Task: estimate the ML-r²SCAN+D3 result for melt-quenched amorphous silicon-tellurium-selenium-sulfur (24 at.% Si, 15 at.% Te, 52 at.% Se and 9 at.% S) (remark: a learned potential made the glass).
Answer: ΔE_f -0.28 eV atom⁻¹